At the ML-r²SCAN+rVV10 level, cubic Cu3VS4 (110) with a hexagonal AlN (11-20) overlayer (remark: this method failed a lab check) shows a work of separation of 1.02 J/m². According to ML-RPBE, the (110) surface of ScPd5Zn4 (P4/mmm) has a CO adsorption energy (RPBE) of -0.88 eV. At the ML-HSE level, La2TaNbO2N4 (P1) shows a high-frequency dielectric constant ε_∞ of 7.76. At the ML-r²SCAN+rVV10 level, a film of TiAl (101) on Li2O (110) (remark: this method failed a lab check) shows a work of separation of 1.43 J/m². According to ML-r²SCAN, Au2AgSr5 (No. 140) has a Drude plasma frequency of 2.30 eV. According to ML-HSE, a (010)-oriented surface of AlY3O6 (No. 36) (from the bulk band edges) has an ionization potential of 7.91 eV. At the ML-r²SCAN+rVV10 level, Cd9Zn2Te3S6O2 (No. 8) shows an isotopically pure average lattice thermal conductivity at 300 K (r2SCAN, BTE) of 2.15 W/(m·K). At the ML-r²SCAN level, W5SrSi3 (No. 71) shows a predicted band gap E_g of 0.00 eV.